# Predictions of a model fitted to DFT (not calculations)

zinc telluride ZnTe2 in Pa-3, #205, neutral missing Te atom, tellurium chemical potential at its upper limit; ML-r2SCAN+rVV10; E_f: 0.79 eV
Gd-Al compound Gd2Al in P-62m, #189, neutral missing Gd atom, gadolinium chemical potential at its upper limit; ML-r2SCAN; E_f: 1.97 eV
Ti2GeTe2 in P-3c1, neutral Ti vacancy, Ti-rich; ML-r2SCAN; E_f: 3.46 eV
zirconium iridium osmium silicide Zr2IrOs3Si4 in P42/nnm, #134, neutral missing Ir atom, iridium chemical potential at its upper limit; ML-r2SCAN; E_f: 2.25 eV
ordered Ga0.5Al0.5As in P212121, #19, neutral missing Al atom, aluminum chemical potential at its upper limit; ML-r2SCAN; E_f: 4.36 eV
BaSn7AsPt10 in Cmcm, #63, neutral missing Sn atom, tin chemical potential at its upper limit; ML-r2SCAN; E_f: 1.74 eV
Sr2Cr3PtN2 in C2/m, neutral N vacancy, N-rich; ML-r2SCAN; E_f: 3.23 eV
BiBrO2 in P21/m, #11, neutral missing O atom, oxygen chemical potential at its upper limit; ML-r2SCAN; E_f: 1.49 eV
Cs2ZrGe3O9 in P63/m, #176, neutral missing Cs atom, cesium chemical potential at its upper limit; ML-r2SCAN; E_f: 5.95 eV
potassium thallium lanthanum oxide K3TlLa2O6 in C2/m, #12, neutral missing K atom, potassium chemical potential at its upper limit; ML-r2SCAN; E_f: 3.65 eV
hafnium telluride Hf3Te in P312, #149, neutral missing Te atom, tellurium chemical potential at its upper limit; ML-r2SCAN; E_f: 3.43 eV
Ga3AlSb4 in P-43m, neutral Sb vacancy, Sb-rich; ML-r2SCAN+rVV10; E_f: 3.50 eV
Nb4Cr2B5 in Ibam, neutral Nb vacancy, Nb-rich; ML-r2SCAN; E_f: 3.96 eV
Mg-Mn-In compound MgMn2In4 in I41/amd, #141, neutral missing Mn atom, manganese chemical potential at its upper limit; ML-r2SCAN+U; E_f: 0.41 eV
Ag2CuPO4 in C2/c, neutral O vacancy, O-rich; ML-r2SCAN+rVV10; E_f: 3.49 eV
TaTi9BN4O4 in Pmmn, #59, neutral missing N atom, nitrogen chemical potential at its upper limit; ML-r2SCAN; E_f: 3.19 eV
ScMnC2 in Cmc21, neutral C vacancy, C-rich; ML-r2SCAN; E_f: 0.70 eV
palladium sulfide Pd2S9 in C2/c, #15, neutral missing S atom, sulfur chemical potential at its upper limit; ML-r2SCAN+rVV10; E_f: 0.52 eV
CuIn2GaO5 in P-6m2, neutral Ga vacancy, Ga-rich; ML-r2SCAN; E_f: 6.03 eV
GdAuP in Pnma, neutral Au vacancy, Au-rich; ML-r2SCAN; E_f: 0.67 eV
Bi4GeS7 in Pmn21, #31, neutral missing S atom, sulfur chemical potential at its upper limit; ML-r2SCAN+rVV10; E_f: 1.61 eV
InAsTe in Pnma, #62, neutral missing Te atom, tellurium chemical potential at its upper limit; ML-r2SCAN; E_f: 1.68 eV
barium aluminum antimonide Ba3AlSb3 in Cmce, #64, neutral missing Sb atom, antimony chemical potential at its upper limit; ML-r2SCAN+rVV10; E_f: 2.99 eV
Y-Ir-Al compound YIrAl in Pnma, #62, neutral missing Ir atom, iridium chemical potential at its upper limit; ML-r2SCAN; E_f: 2.70 eV